# Machine-learning estimates for real and hypothetical materials (not calculations)

Mg3Ni2Y2 (space group C2/m) / ML-DFT (r2SCAN) / G: 27 GPa